Estimates for ideal, clean interfaces

Q: What does ML-r2SCAN+rVV10 give for the orthorhombic IrGe(001)/cubic Nb3Au(100) interface?
A: The work of separation is 3.96 J/m².

Q: What does ML-r2SCAN+rVV10 give for the trigonal Ti2O(01-11)/trigonal MgBe2N2(10-11) interface (remark: this method failed a lab check: work of separation)?
A: The work of separation is 2.63 J/m².

Task: estimate the ML-r2SCAN+rVV10 result for the tetragonal CuAlS2(101)/tetragonal ZnGeP2(101) interface.
Answer: work of separation 1.34 J/m²

Task: estimate the ML-r2SCAN+rVV10 result for P-31m Ta2N(11-2-1) on P63/mmc Os(0001).
Answer: work of separation 5.14 J/m²

Q: What does ML-r2SCAN+rVV10 give for the orthorhombic CuSe2(001)/tetragonal Zr2Ni(101) interface?
A: The work of separation is 4.08 J/m².

Task: estimate the ML-r2SCAN+rVV10 result for the cubic BP(111)A/hexagonal LiO(0001) interface.
Answer: work of separation 1.49 J/m²

Task: estimate the ML-r2SCAN+rVV10 result for Fm-3m NdSe(100) on Im-3m Li(100).
Answer: work of separation 0.83 J/m²

Task: estimate the ML-r2SCAN+rVV10 result for the hexagonal VP(10-10)/cubic Mo3Al2C(100) interface.
Answer: work of separation 3.41 J/m²

Task: estimate the ML-r2SCAN+rVV10 result for the TaN(11-20) [P-62m]/cubic AgBr(100) interface (remark: this method failed a lab check: work of separation).
Answer: work of separation 0.57 J/m²

Task: estimate the ML-r2SCAN+rVV10 result for the orthorhombic CrB4(001)/cubic Th(111) interface.
Answer: work of separation 3.66 J/m²

Q: What does ML-r2SCAN+rVV10 give for the monoclinic ZrTe3(001)/cubic TmTl(110) interface?
A: The work of separation is 1.38 J/m².

Q: What does ML-r2SCAN+rVV10 give for V(110) on TiB(210) (FeB structure) (remark: this method has passed no lab check, and failed one on pairs that react)?
A: The work of separation is 4.79 J/m².

Q: What does ML-r2SCAN+rVV10 give for the cubic ThO2(111)/tetragonal Cu2S(102) interface?
A: The work of separation is 0.89 J/m².

Task: estimate the ML-r2SCAN+rVV10 result for the cubic Li(100)/hexagonal Mg(0001) interface.
Answer: work of separation 1.02 J/m²

Task: estimate the ML-r2SCAN+rVV10 result for P63/mmc Co(10-10) on P63/m Si3N4(10-10) (remark: this method failed a lab check: work of separation).
Answer: work of separation 2.82 J/m²

Task: estimate the ML-r2SCAN+rVV10 result for the orthorhombic MoP2(010)/monoclinic Y2SiO5(11-1) interface (remark: this method failed a lab check: work of separation).
Answer: work of separation 0.7 J/m²

Q: What does ML-r2SCAN+rVV10 give for the rhombohedral PtTe(0001)/trigonal Hf2N2S(01-11) interface (remark: this method failed a lab check: work of separation)?
A: The work of separation is 0.44 J/m².

Q: What does ML-r2SCAN+rVV10 give for the monoclinic MoTe2(001)/monoclinic NdPO4(001) interface (remark: this method failed a lab check: work of separation)?
A: The work of separation is 0.3 J/m².

Q: What does ML-r2SCAN+rVV10 give for the cubic Nb3Te(111)/hexagonal CuS(0001) interface?
A: The work of separation is 3.8 J/m².

Task: estimate the ML-r2SCAN+rVV10 result for the rhombohedral KErS2(10-14)/rhombohedral InF3(0001) interface.
Answer: work of separation 0.76 J/m²

Q: What does ML-r2SCAN+rVV10 give for Cmcm Pd3S(111) on P6/mmm YB2(10-11)?
A: The work of separation is 3.3 J/m².

Q: What does ML-r2SCAN+rVV10 give for the orthorhombic Ti9Se2(010)/rhombohedral B(01-12) interface (remark: this method failed a lab check: work of separation)?
A: The work of separation is 3.24 J/m².

Q: What does ML-r2SCAN+rVV10 give for Ca(001) on a ZnTiO3(0001) substrate (remark: this method failed a lab check: a work of adhesion's change between two substrates)?
A: The work of separation is 2.13 J/m².

Q: What does ML-r2SCAN+rVV10 give for the monoclinic Ir4Si5(001)/cubic FeNi3(100) interface?
A: The work of separation is 4.33 J/m².

Q: What does ML-r2SCAN+rVV10 give for CuPd(110) on Al-ended LiAlO2(101) (γ-LiAlO2 structure) (remark: this method failed a lab check: a work of adhesion's change between two substrates)?
A: The work of separation is 1.41 J/m².

Task: estimate the ML-r2SCAN+rVV10 result for Cu3Au(111) on Ti-ended Ti5Si3(10−11) (Mn5Si3 structure) (remark: this method has passed no lab check, and failed one on pairs that react).
Answer: work of separation 3.3 J/m²

Task: estimate the ML-r2SCAN+rVV10 result for Im-3m Ta(111) on R-3m RbLuS2(0001) (remark: this method failed a lab check: work of separation).
Answer: work of separation 0.33 J/m²

Task: estimate the ML-r2SCAN+rVV10 result for the hexagonal Lu(0001)/rhombohedral CaSnO3(01-12) interface (remark: this method failed a lab check: work of separation).
Answer: work of separation 3.71 J/m²

Task: estimate the ML-r2SCAN+rVV10 result for the cubic HoMg(110)/monoclinic BiVO4(010) interface (remark: this method failed a lab check: work of separation).
Answer: work of separation 3.28 J/m²

Task: estimate the ML-r2SCAN+rVV10 result for the cubic AgI(100)/tetragonal CuInTe2(001) interface.
Answer: work of separation 1.23 J/m²

Task: estimate the ML-r2SCAN+rVV10 result for the tetragonal La2O2Te(102)/rhombohedral RbLuS2(10-11) interface.
Answer: work of separation 0.6 J/m²

Q: What does ML-r2SCAN+rVV10 give for R-3c Ga2O3(10-11) on Ia-3 AgSbF6(100)?
A: The work of separation is 0.93 J/m².